Learned estimates of DFT results for materials that may not exist (not first-principles results):

Crystal, Symmetry, Case, Method, Barrier height for migration [eV]
GaLiSe4Zn2, I-42m, "migration of the Li interstitial, ion charge: 1, path: the easiest", ML-HSE06 on a learned potential's paths, 0.46
Ag2IrMn, P21/c, "Mn vacancy migration, path: the easiest", ML-r2SCAN on a learned potential's paths, 1.25
H5KO9S2, P21/c, "S vacancy migration, ion charge: 2, path: the easiest", ML-HSE06 on a learned potential's paths, 1.42
AsZr2, P4/nmm, "migration of the As interstitial, path: the easiest", ML-r2SCAN on a learned potential's paths, 1.17
Al3Ga2, P-3m1, "migration of the Ga interstitial, path: the easiest", ML-r2SCAN on a learned potential's paths, 0.20
Ruddlesden-Popper Mn2O7Sr3, -, "Sr vacancy migration, ion charge: 2, path: the easiest", ML-HSE06 on a learned potential's paths, 2.42
La3In5O12, Ia-3d, "In migration by the vacancy mechanism, charge: -1, path: the easiest", ML-r2SCAN on a learned potential's paths, 1.57
BaGe3O9Sn, P-6c2, "Ba vacancy migration, ion charge: 2, path: the easiest", ML-HSE06 on a learned potential's paths, 1.48
Ge7Ti7Zr2, R3m, "Ti vacancy migration, path: the easiest", ML-r2SCAN on a learned potential's paths, 1.71
Ag2F7GaNi, Imm2, "Ag vacancy migration, ion charge: 1, path: the easiest", ML-r2SCAN+U on a learned potential's paths, 0.20
B3Fe5Nb2TaV3, Cm, "Nb vacancy migration, path: the easiest", ML-r2SCAN on a learned potential's paths, 2.63
O4ReZn2, I41/amd, "Zn vacancy migration, ion charge: 2, path: the easiest", ML-r2SCAN+U on a learned potential's paths, 0.53
SrF2 (strontium fluoride), Fm-3m, "Sr vacancy migration, ion charge: 2, path: the easiest", ML-r2SCAN on a learned potential's paths, 2.10
O6ScY3, Ia-3, "O vacancy migration, ion charge: -2, path: the easiest", ML-r2SCAN on a learned potential's paths, 0.90
CrN4Sc3, Pm-3m, "N vacancy migration, path: the easiest", ML-r2SCAN on a learned potential's paths, 3.25
HfO2, Cmcm, "O migration by the vacancy mechanism, path: the easiest", ML-r2SCAN on a learned potential's paths, 0.79